Estimated by a model fitted to DFT

ML-HSE06 run on α-Al2O3 [R-3c], In on Al's site next to interstitial Co finished: binding energy (In_Al (q = 0) + Coᵢ (q = +2) → (In_Al-Coᵢ) (q = +2), energy cost of separating the pair) = 0.07 eV
ML-estimated HSE06 run on baddeleyite-type HfO₂, In_Hf–Mnᵢ complex finished: binding energy (neutral defects, energy cost of separating the pair) = 3.38 eV
ML-HSE06 run on wurtzite GaN [P63mc], Hf on Ga's site next to interstitial N finished: binding energy (Hf_Ga (q = +1) + Nᵢ (q = 0) → (Hf_Ga-Nᵢ) (q = +1), energy cost of separating the pair) = 0.57 eV
estimated HSE06 run on β-Ga₂O₃, C_Ga–Ge_Ga complex finished: binding energy (C_Ga (q = +2) + Ge_Ga (q = +1) → (C_Ga-Ge_Ga) (q = +3), energy cost of separating the pair) = -0.38 eV